Machine-learning estimates, not calculations

* Fm-3m Ir(110) on P-3m1 CaCd2As2(0001): estimated r²SCAN+rVV10 (remark: this method failed a lab check: work of separation) work of separation 2.7 J m-2
* cubic Ni3Ge(111)/bcc Na(111): estimated r²SCAN+rVV10 work of separation 1.4 J m-2
* Ce(001) coating on MoO2(010): estimated r²SCAN+rVV10 (remark: this method has passed no lab check, and failed one on pairs that react) work of separation 3.2 J m-2
* cubic YSe(100)/orthorhombic Y3Ge5(011): estimated r²SCAN+rVV10 work of separation 1.3 J m-2